## LaGa$_{0.25}$In$_{0.75}$O$_3$/KNbO$_3$ heterojunction grown on PbSn$_{0.5}$Ti$_{0.5}$O$_3$(001)
an ML model of a dielectric-dependent hybrid + SOC results
remark: this method failed a lab check
valence band step from KNbO$_3$ to LaGa$_{0.25}$In$_{0.75}$O$_3$: 0.03 eV

## BaZr$_{0.75}$Sn$_{0.25}$O$_3$/LaScO$_3$ heterojunction grown on KTaO$_3$(001)
an ML model of a dielectric-dependent hybrid + SOC results
remark: this method failed a lab check
valence band step from LaScO$_3$ to BaZr$_{0.75}$Sn$_{0.25}$O$_3$: -0.53 eV

## Sr$_{0.5}$Pb$_{0.5}$SnO$_3$/KTa$_{0.5}$Nb$_{0.5}$O$_3$ heterojunction grown on Sr$_{0.5}$Pb$_{0.5}$SnO$_3$(001)
an ML model of a dielectric-dependent hybrid + SOC results
remark: this method failed a lab check
valence band step from KTa$_{0.5}$Nb$_{0.5}$O$_3$ to Sr$_{0.5}$Pb$_{0.5}$SnO$_3$: 0.32 eV

## KNbO$_3$/Ba$_{0.5}$Ca$_{0.5}$Hf$_{0.75}$Ti$_{0.25}$O$_3$ heterojunction grown on PbSnO$_3$(001)
an ML model of a dielectric-dependent hybrid + SOC results
remark: this method failed a lab check
valence band step from Ba$_{0.5}$Ca$_{0.5}$Hf$_{0.75}$Ti$_{0.25}$O$_3$ to KNbO$_3$: 0.51 eV

## β-Al$_{0.25}$In$_{0.25}$Ga$_{1.5}$O$_3$/β-(Al$_{0.375}$Ga$_{0.625}$)$_2$O$_3$ heterojunction grown on β-Al$_{0.5}$Ga$_{1.5}$O$_3$($\bar{2}$01)
an ML model of a dielectric-dependent hybrid + SOC results
remark: this method failed a lab check
valence band step from β-Al$_{0.75}$Ga$_{1.25}$O$_3$ to β-Al$_{0.25}$In$_{0.25}$Ga$_{1.5}$O$_3$: 0.28 eV

## K$_{0.5}$Na$_{0.5}$Ta$_{0.5}$Sb$_{0.5}$O$_3$/SrHfO$_3$ heterojunction grown on SrTiO$_3$(001)
an ML model of a dielectric-dependent hybrid + SOC results
remark: this method failed a lab check
valence band step from SrHfO$_3$ to K$_{0.5}$Na$_{0.5}$Ta$_{0.5}$Sb$_{0.5}$O$_3$: -0.32 eV

## β-In0.5Ga1.5O3/β-Al0.75Ga1.25O3 on β-Ga2O3(001)
an ML model of a dielectric-dependent hybrid + SOC results
remark: this method failed a lab check
valence band step from β-Al$_{0.75}$Ga$_{1.25}$O$_3$ to β-In$_{0.5}$Ga$_{1.5}$O$_3$: 0.17 eV

## β-(In$_{0.25}$Ga$_{0.75}$)$_2$O$_3$/β-AlIn$_{0.5}$Ga$_{0.5}$O$_3$ heterojunction grown on β-Ga$_2$O$_3$(001)
an ML model of a dielectric-dependent hybrid + SOC results
remark: this method failed a lab check
valence band step from β-AlIn$_{0.5}$Ga$_{0.5}$O$_3$ to β-In$_{0.5}$Ga$_{1.5}$O$_3$: 0.11 eV

## β-AlIn0.5Ga0.5O3/β-Al1.5In0.25Ga0.25O3 on β-Al0.75Ga1.25O3(−201)
an ML model of a dielectric-dependent hybrid + SOC results
remark: this method failed a lab check
valence band step from β-Al$_{1.5}$In$_{0.25}$Ga$_{0.25}$O$_3$ to β-AlIn$_{0.5}$Ga$_{0.5}$O$_3$: 0.46 eV

## β-Ga2O3/β-AlScO3 on β-Al0.75Ga1.25O3(001)
an ML model of a dielectric-dependent hybrid + SOC results
remark: this method failed a lab check
valence band step from β-AlScO$_3$ to β-Ga$_2$O$_3$: 0.08 eV

## KTaO$_3$/Ba$_{0.5}$Sr$_{0.5}$Hf$_{0.75}$Ti$_{0.25}$O$_3$ heterojunction grown on SrZr$_{0.25}$Sn$_{0.75}$O$_3$(001)
an ML model of a dielectric-dependent hybrid + SOC results
remark: this method failed a lab check
valence band step from Ba$_{0.5}$Sr$_{0.5}$Hf$_{0.75}$Ti$_{0.25}$O$_3$ to KTaO$_3$: 0.18 eV

## Y$_{0.5}$Bi$_{0.5}$InO$_3$/LaGa$_{0.5}$In$_{0.5}$O$_3$ heterojunction grown on SrTiO$_3$(001)
an ML model of a dielectric-dependent hybrid + SOC results
remark: this method failed a lab check
valence band step from LaGa$_{0.5}$In$_{0.5}$O$_3$ to Y$_{0.5}$Bi$_{0.5}$InO$_3$: 1.03 eV

## SrZr$_{0.75}$Sn$_{0.25}$O$_3$/KNbO$_3$ heterojunction grown on LaScO$_3$(001)
an ML model of a dielectric-dependent hybrid + SOC results
remark: this method failed a lab check
valence band step from KNbO$_3$ to SrZr$_{0.75}$Sn$_{0.25}$O$_3$: -0.71 eV

## KNbO$_3$/K$_{0.5}$Na$_{0.5}$Ta$_{0.5}$Sb$_{0.5}$O$_3$ heterojunction grown on GdScO$_3$(001)
an ML model of a dielectric-dependent hybrid + SOC results
remark: this method failed a lab check
valence band step from K$_{0.5}$Na$_{0.5}$Ta$_{0.5}$Sb$_{0.5}$O$_3$ to KNbO$_3$: 0.53 eV

## SrGeO$_3$/PbTiO$_3$ heterojunction grown on NdGaO$_3$(001)
an ML model of a dielectric-dependent hybrid + SOC results
remark: this method failed a lab check
valence band step from PbTiO$_3$ to SrGeO$_3$: -1.22 eV

## β-Al$_{0.25}$In$_{0.25}$Ga$_{1.5}$O$_3$/β-(Al$_{0.75}$In$_{0.25}$)$_2$O$_3$ heterojunction grown on β-AlGaO$_3$(001)
an ML model of a dielectric-dependent hybrid + SOC results
remark: this method failed a lab check
valence band step from β-Al$_{1.5}$In$_{0.5}$O$_3$ to β-Al$_{0.25}$In$_{0.25}$Ga$_{1.5}$O$_3$: 0.25 eV

## SrHf$_{0.25}$Ge$_{0.75}$O$_3$/PbHfO$_3$ heterojunction grown on KNbO$_3$(001)
an ML model of a dielectric-dependent hybrid + SOC results
remark: this method failed a lab check
valence band step from PbHfO$_3$ to SrHf$_{0.25}$Ge$_{0.75}$O$_3$: -0.74 eV

## AgTa$_{0.75}$Nb$_{0.25}$O$_3$/BaHf$_{0.5}$Ti$_{0.5}$O$_3$ heterojunction grown on NdGaO$_3$(001)
an ML model of a dielectric-dependent hybrid + SOC results
remark: this method failed a lab check
valence band step from BaHf$_{0.5}$Ti$_{0.5}$O$_3$ to AgTa$_{0.75}$Nb$_{0.25}$O$_3$: 0.84 eV

## PbTi$_{0.25}$Ge$_{0.75}$O$_3$/K$_{0.5}$Ag$_{0.5}$SbO$_3$ heterojunction grown on KTa$_{0.5}$Sb$_{0.5}$O$_3$(001)
an ML model of a dielectric-dependent hybrid + SOC results
remark: this method failed a lab check
valence band step from K$_{0.5}$Ag$_{0.5}$SbO$_3$ to PbTi$_{0.25}$Ge$_{0.75}$O$_3$: 0.42 eV

## β-Al1.5Ga0.5O3/β-AlGaO3 on β-Ga2O3(010)
an ML model of a dielectric-dependent hybrid + SOC results
remark: this method failed a lab check
valence band step from β-AlGaO$_3$ to β-Al$_{1.5}$Ga$_{0.5}$O$_3$: -0.12 eV

## KTa$_{0.25}$Nb$_{0.75}$O$_3$/La$_{0.5}$Y$_{0.5}$LuO$_3$ heterojunction grown on SrGeO$_3$(001)
an ML model of a dielectric-dependent hybrid + SOC results
remark: this method failed a lab check
valence band step from La$_{0.5}$Y$_{0.5}$LuO$_3$ to KTa$_{0.25}$Nb$_{0.75}$O$_3$: -0.70 eV

## Sr$_{0.5}$Pb$_{0.5}$SnO$_3$/Sr$_{0.5}$Ca$_{0.5}$SnO$_3$ heterojunction grown on SrSn$_{0.5}$Ti$_{0.5}$O$_3$(001)
an ML model of a dielectric-dependent hybrid + SOC results
remark: this method failed a lab check
valence band step from Sr$_{0.5}$Ca$_{0.5}$SnO$_3$ to Sr$_{0.5}$Pb$_{0.5}$SnO$_3$: 1.27 eV

## β-Al$_{1.25}$In$_{0.5}$Ga$_{0.25}$O$_3$/β-(Al$_{0.625}$Ga$_{0.375}$)$_2$O$_3$ heterojunction grown on β-Al$_{0.5}$Ga$_{1.5}$O$_3$(010)
an ML model of a dielectric-dependent hybrid + SOC results
remark: this method failed a lab check
valence band step from β-Al$_{1.25}$Ga$_{0.75}$O$_3$ to β-Al$_{1.25}$In$_{0.5}$Ga$_{0.25}$O$_3$: -0.05 eV

## La$_{0.5}$Bi$_{0.5}$GaO$_3$/Ba$_{0.5}$Sr$_{0.5}$TiO$_3$ heterojunction grown on SrTiO$_3$(001)
an ML model of a dielectric-dependent hybrid + SOC results
remark: this method failed a lab check
valence band step from Ba$_{0.5}$Sr$_{0.5}$TiO$_3$ to La$_{0.5}$Bi$_{0.5}$GaO$_3$: 0.40 eV